crystal	symmetry	case	method	result
MgFeGeO₄	Pnma, #62	(210) facet	ML-RPBE	RPBE adsorption energy of H -0.19 eV
CaSiAs₂	I4̄2d, #122	(110) facet	an ML model of the study of adsorption in HSE06+D4 (starting from r2SCAN's structures)	sulfur adsorption energy E_ads at the HSE06-D4 level -1.11 eV
PtHg₂	P4/mmm, #123	(100) facet	ML-RPBE	DFT-RPBE OH adsorption energy 0.90 eV
CuIn₄Nb₅S₂₀	P2/c, #13	(021) facet	an ML model of the study of adsorption in HSE06+D4 (starting from r2SCAN's structures)	hydrogen adsorption energy E_ads at the HSE06-D4 level -0.75 eV